Crystal; Method; Remark; Work of separation (WoS) [J/m^2]
hexagonal Ti(10-10)/cubic GaSb(100) junction; ML-r²SCAN+rVV10; this method failed a lab check; 3.03
rhombohedral GeSb2Te4(0001)/tetragonal AgInTe2(001) junction; ML-r²SCAN+rVV10; this method failed a lab check; 0.20
Cmcm TiSi2(001) on R-3m Tl2O(0001); ML-r²SCAN+rVV10; this method failed a lab check; 0.66
Pnma NdRhO3(100) on I-42d AuGaS2(110); ML-r²SCAN+rVV10; this method failed a lab check; 1.61
cubic Pt(100)/trigonal MgCl2(0001) junction; ML-r²SCAN+rVV10; this method failed a lab check; 0.36
cubic MgCu2(110)/orthorhombic Bi2S3(100) junction; ML-r²SCAN+rVV10; this method failed a lab check; 1.40
hexagonal WB2(0001)/TiO2(100) [P42/mnm] junction, coincidence cell 3; ML-r²SCAN+rVV10; this method failed a lab check; 2.34
trigonal SrMg2Bi2(10-11)/tetragonal Mo2N(001) junction; ML-r²SCAN+rVV10; this method failed a lab check; 1.53